Neural-network predictions for materials that may not exist (not calculations).

film of fcc Au (111) on perovskite GdGaO3 (110) by ML-r2SCAN+rVV10 with HSE06 band edges (remark: this method failed a lab check; 4f levels left out) → electron barrier 2.83 eV